Learned estimates of DFT results for real and hypothetical materials:

ML-r2SCAN+rVV10 run on amorphous Ba60Ti40 oxide (remark: a learned potential made the glass) finished: mass density (ρ) = 4.84 g/cm3
ML-DFT (r2SCAN) run on Sr₂₃AgW₇TcO₄₈ [P-1] finished: ion-clamped dielectric constant (r²SCAN) = 4.51
ML-DFT (r2SCAN) run on La3NiAl [P42/mnm] finished: heat of formation = -0.28 eV/atom
ML-DFT (PBEsol) run on Ga₃AlTe₂ [P6₃/mmc] finished: shear modulus = 16.0 GPa
ML-DFT (r2SCAN) run on EuIr₂ [Fd-3m] finished: Drude plasma energy ħΩ_p = 3.00 eV
ML-r2SCAN+rVV10 run on NaScSe₂ [R-3m] (remark: without LO-TO splitting) finished: maximum zone-center phonon frequency (no LO-TO splitting) = 275 cm^-1
ML-r2SCAN with HSE06 band edges run on LaIr₂/AlGaSb₂(110) interface (remark: this method failed a lab check) finished: ΦBn = 0.38 eV
ML-DFT (r2SCAN) run on Fe4C [P6122], (11-22) surface finished: γ_surf = 2.26 J/m²
ML-DFT (r2SCAN) run on amorphous N34Hf27H39 at 2.112 g/cm³ (remark: a learned potential made the glass) finished: static relative permittivity εr = 14.3
ML-r2SCAN+U run on AgBi3Cr4O12 [P4/mmm] finished: bulk modulus B = 178 GPa
ML-r2SCAN+rVV10 run on InMoS₂ [P-6m2] finished: bulk modulus B = 58 GPa
ML-hybrid DFT (HSE06) run on AcCl3 [P63/m], O on Cl's site (remark: further charges may be stable) finished: (0/-) thermodynamic transition level above the valence band edge = 1.79 eV
ML-HSE06 + spin-orbit coupling run on In₀.₃₇₅Al₀.₆₂₅P₀.₉₃₇₅Sb₀.₀₆₂₅/GaSb₀.₉₃₇₅As₀.₀₆₂₅, pseudomorphic on InP(001) (remark: this method failed a lab check) finished: hole barrier from the first layer into the second layer = -1.16 eV
ML-DFT (r2SCAN) run on MgAl₃GeN₅ [Pnma] finished: ion-clamped dielectric constant (r²SCAN) = 4.36
ML-RPBE run on Ti₆Mn₅FeBi₆Sb₃ [R-3m], (0001)-oriented surface finished: adsorption energy of atomic hydrogen at the GGA-RPBE level = -0.33 eV
ML-DFT (r2SCAN) run on amorphous Hf59Al21Si20 oxide (remark: a learned potential made the glass) finished: static relative permittivity εr = 13.0
ML-DFT (r2SCAN) run on CaZnGe₂O₆ [C2/c] finished: static k value = 10.4
ML-DFT (r2SCAN) run on AlSbO₄ (aluminium antimonate) [I4₁md], (102)-oriented surface finished: ionization potential = 7.70 eV
ML-DFT (r2SCAN) run on amorphous Si₀.₄₉Y₀.₄₆Al₀.₀₅O₁.₂₁N₀.₃₆ (remark: a learned potential made the glass) finished: energy of formation per atom = -2.89 eV/atom
ML-r2SCAN+rVV10 with HSE06 band edges run on BaGa₂As₂ [P2₁/c], substitutional Ge impurity at the As site (GeAs) (remark: further charges may be stable) finished: (0/-) thermodynamic transition level above the valence band edge = 0.25 eV
ML-DFT (r2SCAN) run on VNb₂ [P-3m1] finished: heat of formation = 0.04 eV/atom
ML-r2SCAN+rVV10 run on amorphous Co56Al44 oxide (remark: a learned potential made the glass) finished: Young's modulus = 133 GPa
ML-r2SCAN with HSE06's shift run on amorphous WO₃–B₂O₃ (91.3 mol% WO₃, 8.7 mol% B₂O₃) (remark: a learned potential made the glass; this method failed a lab check) finished: predicted E_Tauc = 3.98 eV
ML-DFT (r2SCAN) run on amorphous Co₆₂Al₃₈ (at.%) (remark: a learned potential made the glass) finished: mass density (ρ) = 6.48 g/cm3
ML-r2SCAN+rVV10 run on Li₃Nb₂Si₃ [P6₃/mcm], (10-10)-oriented surface finished: γ_surf = 1.36 J/m²
ML-DFT (r2SCAN) run on Nd2Cu(SO4)2(OH)4 [Amm2], at 300 K finished: lattice thermal conductivity κl in the absence of isotopic disorder = 1.96 W m-1 K-1
an ML model of a dielectric-dependent hybrid + spin-orbit coupling run on β-Ga₁.₇₅In₀.₂₅O₃/β-Al₁.₂₅In₀.₂₅Ga₀.₅O₃, pseudomorphic on β-Ga₂O₃(010) (remark: this method failed a lab check) finished: electron barrier from the first layer into the second layer = 0.98 eV
ML-DFT (r2SCAN) run on Cu₁₆Cd₇ZnO₃₂ [I-4], (211)-oriented surface, from the bulk band edges finished: ionization potential = 6.30 eV
ML-DFT (r2SCAN) run on V₆Si₂C₃Se₄ [P6₃/mmc] finished: electrical resistivity at 300 K = 63 μΩ·cm
ML-DFT (r2SCAN) run on a-SiO₂/a-HfO₂ interface with Ti–Mg oxide interlayer (cation ratio 75:25) (remark: a learned potential made the glass; this method failed a lab check; the HfO2 is largely crystalline) finished: Vt shift = -0.132 V
ML-HSE06 + spin-orbit coupling run on Al₀.₂₅In₀.₇₅As/GaSb₀.₅As₀.₅, pseudomorphic on InP(001) (remark: this method failed a lab check) finished: electron barrier from the first layer into the second layer = 0.30 eV
an ML model of a learned potential run on amorphous La₂O₃–Al₂O₃–SiO₂ (39.5 mol% La₂O₃, 21.8 mol% Al₂O₃, 38.7 mol% SiO₂) finished: mass density (ρ) = 4.68 g/cm3